Estimates, from a fitted model

For each compound: ML-estimated total thermal conductivity [W/(m K)]; ML-estimated bulk modulus [GPa]
GdBa4Fe3O10 (gadolinium barium iron oxide): 2.02, 100
GdCdH5 (gadolinium cadmium hydride): 2.10, 52
NbP2Pd: 11.2, 180
CeK5As3: 1.01, 23
Nd2PtSe4 (neodymium platinum selenide): 1.19, 79
CuFe0.15Sn1.85S4 (copper iron tin sulfide): 1.35, 61
P2PdS6: 8.2, 18
lithium chlorate: 1.71, 27
rhombohedral MgTe3P (R-3, rhombohedral): 1.85, 29
Cs3VSe4: 0.61, 15
Rb3Ti2Cu2F15 (rubidium titanium copper fluoride): 1.21, 37
cubic Ge0.1Ca0.9Se (Fm-3m, cubic): 2.60, 53
Ca0.8Sr0.2Zn2Sb2 (calcium strontium zinc antimonide): 1.95, 50
Lu2Ge2S7: 1.88, 52
Sn3In6PbSe13: 0.56, 38
Ag3BiS4 (silver bismuth sulfide): 0.381, 45